Estimated by a model fitted to DFT

pyrochlore-type La2Zr2O7 (110) with a hexagonal MnBi (10-10) overlayer / ML-r²SCAN+rVV10 (remark: this method failed a lab check: work of separation) / interfacial work of separation 0.52 J/m2
Pm-3m AuZn(111) on P63/mmc Zr(0001) / ML-r²SCAN+rVV10 / interfacial work of separation 3.42 J/m2
cubic RhSi (100) with a hexagonal Tm (10-11) overlayer / ML-r²SCAN+rVV10 / interfacial work of separation 3.73 J/m2
3R-CuCrO2 (1-102) with a tetragonal MgF2 (100) overlayer / ML-r²SCAN+rVV10 / interfacial work of separation 0.89 J/m2
hexagonal MoN (11-20) with a rhombohedral Ti2O3 (01-12) overlayer / ML-r²SCAN+rVV10 / interfacial work of separation 3.26 J/m2
tetragonal YPO4 (110) with a hexagonal WC (11-20) overlayer / ML-r²SCAN+rVV10 (remark: this method failed a lab check: work of separation) / interfacial work of separation 1.93 J/m2
tetragonal BiOBr (001) with a face-centered cubic Au (111) overlayer / ML-r²SCAN+rVV10 (remark: this method failed a lab check: work of separation) / interfacial work of separation 0.38 J/m2
Pm-3m Ni3Ge(100) on I4/mmm Sr3Ti2O7(001) / ML-r²SCAN+rVV10 (remark: this method failed a lab check: work of separation) / interfacial work of separation 1.42 J/m2
cubic V3Sn (110) with a cubic V3Sb (110) overlayer / ML-r²SCAN+rVV10 / interfacial work of separation 6.85 J/m2
orthorhombic Sc2S3 (001) with a cubic HfW2 (100) overlayer / ML-r²SCAN+rVV10 (remark: this method failed a lab check: work of separation) / interfacial work of separation 2.31 J/m2
Pnma PtGe(001) on P-3m1 Ta2C(01-11) / ML-r²SCAN+rVV10 / interfacial work of separation 2.98 J/m2
orthorhombic GeSe (001) with a cubic GaP (110) overlayer / ML-r²SCAN+rVV10 / interfacial work of separation 0.49 J/m2
orthorhombic Zn2SnO4 (001) [spinel (100)] with a tetragonal CoGa3 (001) overlayer / ML-r²SCAN+rVV10 (remark: this method failed a lab check: work of separation) / interfacial work of separation 2.02 J/m2
F-43m AgI(110) on I4/mmm Na3PaF8(110) / ML-r²SCAN+rVV10 / interfacial work of separation 0.16 J/m2
orthorhombic Ag3AsS4 (010) with a β-Co (100) overlayer / ML-r²SCAN+rVV10 (remark: this method failed a lab check: work of separation) / interfacial work of separation 2.01 J/m2
hexagonal TaSi2 (10-10) with a cubic SrHg (110) overlayer / ML-r²SCAN+rVV10 / interfacial work of separation 2.04 J/m2
Ir (111) deposited on molybdenum disilicide-type WSi2 (001) / ML-r²SCAN+rVV10 (remark: this method has passed no lab check, and failed one on pairs that react) / interfacial work of separation 4.69 J/m2
cubic RuAl (100) with an anti-ThCr2Si2-type Gd2BiO2 (001) overlayer / ML-r²SCAN+rVV10 / interfacial work of separation 3.61 J/m2
face-centered cubic Rh (111) with a hexagonal NbB2 (0001) overlayer / ML-r²SCAN+rVV10 / interfacial work of separation 6.07 J/m2
hexagonal Ru (10-11) with an orthorhombic HfSi (110) overlayer / ML-r²SCAN+rVV10 / interfacial work of separation 4.39 J/m2
P21/m Ta2Se3(10-1) on P-62m NaO(10-10) / ML-r²SCAN+rVV10 (remark: this method failed a lab check: work of separation) / interfacial work of separation 0.78 J/m2
hexagonal MnBi (10-10) with a hexagonal Co (0001) overlayer / ML-r²SCAN+rVV10 / interfacial work of separation 2.38 J/m2
cubic RuSi (110) with a tetragonal NbTe4 (100) overlayer / ML-r²SCAN+rVV10 (remark: this method failed a lab check: work of separation) / interfacial work of separation 1.34 J/m2
trigonal La2O3 (01-11) with an orthorhombic AlGaN2 (100) [wurtzite (11-20)] overlayer / ML-r²SCAN+rVV10 / interfacial work of separation 2.08 J/m2
P4132 Mo3Al2C(110) on Pm-3m Ca3BiN(110) / ML-r²SCAN+rVV10 (remark: this method failed a lab check: work of separation) / interfacial work of separation 2 J/m2
hexagonal Pm (0001) with a D019 Ti3Al (0001) overlayer / ML-r²SCAN+rVV10 / interfacial work of separation 2.82 J/m2
P42/mnm TaO2(110) on P4/mmm TaRu(101) / ML-r²SCAN+rVV10 / interfacial work of separation 2.43 J/m2
rhombohedral MoS2 (0001) with a hexagonal MnAs (10-10) overlayer / ML-r²SCAN+rVV10 (remark: this method failed a lab check: work of separation) / interfacial work of separation 0.31 J/m2
hexagonal Ta2GaC (0001) with an orthorhombic PtGe (011) overlayer / ML-r²SCAN+rVV10 / interfacial work of separation 3.63 J/m2
layered hexagonal MgMoN2 (0001) with a rhombohedral Ti2O3 (0001) overlayer / ML-r²SCAN+rVV10 (remark: this method failed a lab check: work of separation) / interfacial work of separation 1.41 J/m2
trigonal Ta2C (01-11) with an antifluorite Rh2P (100) overlayer / ML-r²SCAN+rVV10 / interfacial work of separation 5.18 J/m2
Im-3m Ta(110) on I4/mcm W5Si3(100) / ML-r²SCAN+rVV10 / interfacial work of separation 3.64 J/m2